Values estimated by a neural network for materials that may not exist.

According to ML-r²SCAN with HSE06 band edges, the Ru2B3/AlN(000-1) interface (remark: this method failed a lab check) has an electron barrier of 2.1 eV.
At the ML-r²SCAN with HSE06 band edges level, the Hf3Rh5/H-terminated diamond(110) interface (remark: this method failed a lab check) shows an electron barrier of 4.7 eV.
At the ML-r²SCAN with HSE06 band edges level, the ScCu2Ga/diamond(111) interface (remark: this method failed a lab check) shows an electron barrier of 4.1 eV.
According to ML-r²SCAN with HSE06 band edges, the VSn2/H-terminated diamond(001) interface (remark: this method failed a lab check) has an electron barrier of 4.9 eV.
According to ML-r²SCAN with HSE06 band edges, the Ti3AlC2/F-terminated diamond(111) interface (remark: this method failed a lab check) has an electron barrier of 1.1 eV.
At the ML-r²SCAN with HSE06 band edges level, the CuTe/AlGaN2(10-10) interface (remark: this method failed a lab check) shows an electron barrier of 2.2 eV.
At the ML-r²SCAN with HSE06 band edges level, the RuZn3/Si(001) interface, with Er segregated at the interface (remark: this method failed a lab check; 4f levels left out) shows an electron barrier of 0.3 eV.
At the ML-r²SCAN with HSE06 band edges level, the FeAl/GaN(000-1) interface (remark: this method failed a lab check) shows an electron barrier of 0.3 eV.
According to ML-r²SCAN with HSE06 band edges, VRh on In2AsP(110) (remark: this method failed a lab check) has an electron barrier of 0.0 eV.
At the ML-r²SCAN with HSE06 band edges level, the Ta2AlC/InAs(001) interface (remark: this method failed a lab check) shows an electron barrier of -0.5 eV.
According to ML-r²SCAN with HSE06 band edges, the Pd2Si/6H-SiC(0001) interface (remark: this method failed a lab check) has an electron barrier of 1.4 eV.
At the ML-r²SCAN with HSE06 band edges level, Sc on 4H-SiC(000-1) (remark: this method failed a lab check) shows an electron barrier of 1.1 eV.